Estimated by a model fitted to DFT

{"compound": "CuCrO2(01-12) [R-3m]/CaSe(100) [Fm-3m] interface", "method": "ML-r2SCAN+rVV10", "W_sep [J m-2]": 0.6}
{"compound": "P21/m TaS3(10-1) on I41md NbP(103)", "method": "ML-r2SCAN+rVV10", "W_sep [J m-2]": 0.5}
{"compound": "Sn(100) [I41/amd]/Ba3P4(110) [Fdd2] interface", "method": "ML-r2SCAN+rVV10", "remark": "this method failed a lab check: work of separation", "W_sep [J m-2]": 0.7}
{"compound": "Ce(111) in contact with TiSi(001)", "method": "ML-r2SCAN+rVV10", "remark": "this method has passed no lab check, and failed one on pairs that react", "W_sep [J m-2]": 2.7}
{"compound": "ScGe2(021) [Cmcm]/BaO2(001) [I4/mmm] interface", "method": "ML-r2SCAN+rVV10", "remark": "this method failed a lab check: work of separation", "W_sep [J m-2]": 1}
{"compound": "Imma BaAg2(112) on P4/mbm Ta3B2(110)", "method": "ML-r2SCAN+rVV10", "W_sep [J m-2]": 2.3}
{"compound": "Na2O(111) [Fm-3m]/BP(111)B [F-43m] interface", "method": "ML-r2SCAN+rVV10", "W_sep [J m-2]": 1.4}
{"compound": "MoSe2(0001) [P63/mmc]/CuInSe2(101) [I-42d] interface", "method": "ML-r2SCAN+rVV10", "W_sep [J m-2]": 0.2}
{"compound": "MgCu2(111) [Fd-3m]/NiSi(001) [Pnma] interface", "method": "ML-r2SCAN+rVV10", "W_sep [J m-2]": 3}
{"compound": "AuSn4(001) [Ccce]/CuS(0001) [P63/mmc] interface", "method": "ML-r2SCAN+rVV10", "W_sep [J m-2]": 1.1}
{"compound": "LaZn5(10-10) [P6/mmm]/ZrN(100) [Fm-3m] interface", "method": "ML-r2SCAN+rVV10", "W_sep [J m-2]": 1.8}
{"compound": "Nb2Se(001) [C2/m]/ErAuSn(110) [F-43m] interface", "method": "ML-r2SCAN+rVV10", "remark": "this method failed a lab check: work of separation", "W_sep [J m-2]": 1.7}
{"compound": "P4/mmm PdHg(101) on I4/mcm Nb5Si3(100)", "method": "ML-r2SCAN+rVV10", "W_sep [J m-2]": 2.9}
{"compound": "Nb3Ge(100) [Pm-3n]/Ni(111) [Fm-3m] interface", "method": "ML-r2SCAN+rVV10", "W_sep [J m-2]": 3.9}
{"compound": "As(0001) [R-3m]/CaPtO3(010) [Cmcm] interface", "method": "ML-r2SCAN+rVV10", "remark": "this method failed a lab check: work of separation", "W_sep [J m-2]": 0.9}
{"compound": "Ca(111) on VN(001) (rock salt structure)", "method": "ML-r2SCAN+rVV10", "remark": "this method has passed no lab check, and failed one on pairs that react", "W_sep [J m-2]": 1.6}
{"compound": "Fe3Si(110) [Fm-3m]/MoO2(010) [P21/c] interface", "method": "ML-r2SCAN+rVV10", "W_sep [J m-2]": 2.3}
{"compound": "Cu2CdSnS4(001) [I-42m]/CuBS2(101) [I-42d] interface", "method": "ML-r2SCAN+rVV10", "W_sep [J m-2]": 0.6}
{"compound": "Ru(0001) on N-ended Ta2N(−12−11) (ε-Fe2N structure)", "method": "ML-r2SCAN+rVV10", "remark": "this method has passed no lab check, and failed one on pairs that react", "W_sep [J m-2]": 4.5}
{"compound": "YTaO4(001) [P2/c]/NaMgF3(010) [Pnma] interface", "method": "ML-r2SCAN+rVV10", "W_sep [J m-2]": 1.7}
{"compound": "Pm-3m TiRe(100) on Pnnm CuSe2(010)", "method": "ML-r2SCAN+rVV10", "W_sep [J m-2]": 3.6}
{"compound": "YCrO3(100) [Pnma]/CsAu(110) [Pm-3m] interface", "method": "ML-r2SCAN+rVV10", "W_sep [J m-2]": 0.9}
{"compound": "Zn(0001) on Zr-ended Zr2SnC(0001) (211 MAX structure)", "method": "ML-r2SCAN+rVV10", "remark": "this method has passed no lab check, and failed one on pairs that react", "W_sep [J m-2]": 3}
{"compound": "Co2AlSi2(01-11) [P-3m1]/GaSb(100) [F-43m] interface", "method": "ML-r2SCAN+rVV10", "remark": "this method failed a lab check: work of separation", "W_sep [J m-2]": 1.4}